Task: estimate the ML-DFT (r2SCAN) result for a neutral Os vacancy in NbOsP (Pnma) (Os-rich).
Answer: formation energy 0.8 eV

Q: What does ML-DFT (r2SCAN) give for a (010) slab of europium magnesium germanide EuMgGe (No. 62)?
A: The E$_{surf}$ is 0.9 J/m².